Machine-learning estimates, not calculations

When R-3m RbLuS2(10-14) on top of F-43m ZnSe(110) is calculated with ML-predicted r2SCAN+rVV10, the ideal work of separation is 0.58 J/m².

We ran ML-predicted r2SCAN+rVV10 on Pm-3n Nb3Sn(111) on top of Fm-3m La(111) and found that its ideal work of separation is 2.73 J/m².

When P-31m Ta2N(10-10) on top of Pnma Ni3B(001) is calculated with ML-predicted r2SCAN+rVV10, the ideal work of separation is 4.51 J/m².

We ran ML-predicted r2SCAN+rVV10 on P-6m2 WC(10-10) on P-3m1 CaMg2As2(0001) (remark: this method failed a lab check: work of separation) and found that its ideal work of separation is 1.33 J/m².

We ran ML-predicted r2SCAN+rVV10 on Fd-3m LaMg2(111) on top of R-3c Ga2O3(01-12) (remark: this method failed a lab check: work of separation) and found that its ideal work of separation is 2.44 J/m².

We ran ML-predicted r2SCAN+rVV10 on Im-3m Li(110) on top of P4_2/nmc HfO2(100) (remark: this method failed a lab check: work of separation) and found that its ideal work of separation is 1.46 J/m².

We ran ML-predicted r2SCAN+rVV10 on Fd-3m La2Zr2O7(110) on top of Pnma CaTiO3(001) and found that its ideal work of separation is 1 J/m².

We ran ML-predicted r2SCAN+rVV10 on I4/mmm WSi2(001) on top of Fm-3m HgF2(100) (remark: this method failed a lab check: work of separation) and found that its ideal work of separation is 3.49 J/m².

When Cmcm Fe3Al2Si4(010) on top of C2/m TaSb2(001) is calculated with ML-predicted r2SCAN+rVV10, the ideal work of separation is 3.57 J/m².

We ran ML-predicted r2SCAN+rVV10 on Pm-3m NbRh3(100) on top of Fd-3m Ge(110) (remark: this method failed a lab check: work of separation) and found that its ideal work of separation is 3.94 J/m².

We ran ML-predicted r2SCAN+rVV10 on P-3m1 Er2O2Se(01-11) on top of Pbca ZnAs(001) and found that its ideal work of separation is 0.69 J/m².

We ran ML-predicted r2SCAN+rVV10 on I4/m Nb5Te4(110) on top of P-3m1 SrMg2Bi2(10-11) (remark: this method failed a lab check: work of separation) and found that its ideal work of separation is 0.4 J/m².